Machine-learning estimates, not calculations

Within estimated r²SCAN+rVV10, LaZn5(0001) with a Mg(10-10) overlayer is found to have a work of separation W_sep of 2.3 J m-2.